Surrogate-model predictions

Crystal; Theory; Remark; Work of separation [J/m²]
Ti (10-10) (P63/mmc) on top of Sr3Ti2O7 (001) (I4/mmm); ML-estimated r2SCAN+rVV10; this method failed a lab check: work of separation; 2.21